Predictions of a model fitted to DFT for materials that may not exist (not first-principles results):

According to ML-DFT-r2SCAN, RuAu2O5 (Cmmm, #65) has a P-wave velocity VP of 4.2 km/s.
According to ML-r²SCAN+rVV10, C10H8N6 (P21/c, #14) has an E_coh with spin-orbit coupling of 5.1 eV per atom.
At the ML-DFT-r2SCAN level, Mo2Ta3La3O18 (P21/c, #14) shows an energy distance from the lowest conduction band to the next of 0.0 eV.
According to ML-DFT-HSE06, Pt2TiO6 (Pbcn, #60) has a ρ_calc of 9 g cm⁻³.
At the ML-r²SCAN+rVV10 level, AlAg3P2 (P1, #1) shows an elastic stiffness C33 of 117 GPa.
At the ML-r²SCAN+rVV10 level, Al2TeS5 (Cmcm) shows a net magnetic moment μ of 0.00 μB/atom.
At the ML-r²SCAN+rVV10 level, SnGa4AgSb3 (P-43m, #215) shows a cohesive energy of the solid of 3.0 eV per atom.
According to ML-DFT-r2SCAN, PtNi2Ti (Cmcm, #63) has an ε2^inter(1.25 eV) of 45.
According to ML-DFT-r2SCAN, Al2Er5Sb (I4/mcm, #140) has a vt of 2.1 km/s.
According to ML-r²SCAN shifted to the HSE06 gap, CsPdCr2O8 (P-3) has an ordinary-ray index of refraction at a wavelength of 589 nm of 2.8.
At the ML-DFT-r2SCAN level, Cs4VSe4 (P-43n) shows a ⟨ωph⟩ of 96 1/cm.
At the ML-r²SCAN+rVV10 with HSE06 band edges level, the point defect v_Se in In2ZnSe2S2 (P1, #1) (in the growth regime where the defect forms most readily) (remark: further charges may be stable) shows a defect formation energy ΔHD,q (q = +1, EF = EV) of 1.2 eV.